Approximate values: calculated results with some random noise added.

For reference, the approximate dielectric-dependent hybrid + spin-orbit coupling VBM of BaTiO₃ relative to PbHf₀.₇₅Sn₀.₂₅O₃ for the junction between BaTiO₃ and PbHf₀.₇₅Sn₀.₂₅O₃ (substrate: BiScO₃(001)) is -0.4 eV.
The predicted Em (3D) for migration of the carbon interstitial in tetragonal SrTiO₃ (I4/mcm, q=+4), using approximate hybrid DFT (HSE06), is about 2.1 eV.
Method: approximate hybrid DFT (HSE06); property: metastable E(-1/-2) - E_VBM; structure: a vacancy–hydrogen defect pair (V_{N}–Hᵢ) in Si₂N₂O (Cmc2₁) (remark: v_N–H_i can rearrange into a lower defect); value: 4.9 eV.
The short answer is that the approximate r2SCAN+rVV10 with HSE06 band edges CBM of BaTiO₃ relative to NbBO₄ for P4mm BaTiO3(110) on I41/amd NbBO4(100) is -1.3 eV.
According to approximate hybrid DFT (HSE06), the metastable E_CBM - E(-2/-3) for a tungsten–yttrium defect pair (W_{Hf}–Y_{Hf}) in HfZrO₄ (Pc, atomically ordered alloy) equals 0.41 eV.
The value we adopt for the approximate hybrid DFT (HSE06) pairing energy (Fermi energy at the conduction band edge, positive = bound) of a hafnium–nitrogen defect pair (Hf_{Si}–N_{O}) in α-quartz SiO₂ (P3₂21) is -0.67 eV.
